Surrogate-model predictions

compound, theory, remark, result
Ag₂O₃ (010)/Y₂Ti₂O₇ (110), surrogate r²SCAN+rVV10, -, ideal work of separation (W_sep) 1.54 J/m^2
N-terminated Ti₃AlN (001) covered by Sr (001), surrogate r²SCAN+rVV10, "this method has passed no lab check, and failed one on pairs that react", separation work 1.11 J/m^2
P4/mmm NbIr(101) on Pm-3n Nb3Sn(111), surrogate r²SCAN+rVV10, -, ideal work of separation (W_sep) 4.03 J/m^2
TaSi₂ (101̄1)/Ni (110), surrogate r²SCAN+rVV10, -, ideal work of separation (W_sep) 4.73 J/m^2
F-43m GaSb(110) on Imma Zn2SnO4(100) [spinel (110)], surrogate r²SCAN+rVV10, -, ideal work of separation (W_sep) 1.12 J/m^2
P-3m1 TiTe2(0001) on Fm-3m PrH2(111), surrogate r²SCAN+rVV10, -, ideal work of separation (W_sep) 1.4 J/m^2
F-43m GaN(110) on Cmcm AgCuS(010), surrogate r²SCAN+rVV10, -, ideal work of separation (W_sep) 0.96 J/m^2
P63/mmc Hf2S(10-12) on Fm-3m NaF(100), surrogate r²SCAN+rVV10, this method failed a lab check: work of separation, ideal work of separation (W_sep) 0.95 J/m^2
P6/mmm SrPd5(10-10) on I4/mcm Mo2B(001), surrogate r²SCAN+rVV10, -, ideal work of separation (W_sep) 4.41 J/m^2
F-43m NiMnSb(100) on P63/mmc Be(0001), surrogate r²SCAN+rVV10, -, ideal work of separation (W_sep) 3.03 J/m^2
Fm-3m Au(111) on I-42m Cu2ZnGeS4(001), surrogate r²SCAN+rVV10, this method failed a lab check: work of separation, ideal work of separation (W_sep) 0.95 J/m^2
Fm-3m PbS(100) on Pa-3 PtP2(100), surrogate r²SCAN+rVV10, -, ideal work of separation (W_sep) 1.25 J/m^2
BaMoO₃ (100)/fcc Co (100), surrogate r²SCAN+rVV10, -, ideal work of separation (W_sep) 2.78 J/m^2
PdTe₂ (0001)/TaAs (001), surrogate r²SCAN+rVV10, -, ideal work of separation (W_sep) 2.41 J/m^2
Fe(110) on Si3N4(0001) (β-silicon nitride structure), surrogate r²SCAN+rVV10, this method failed its lab check, separation work 3 J/m^2
C2/c Ta6S(100) on P63/mmc Ti(0001), surrogate r²SCAN+rVV10, -, ideal work of separation (W_sep) 4.12 J/m^2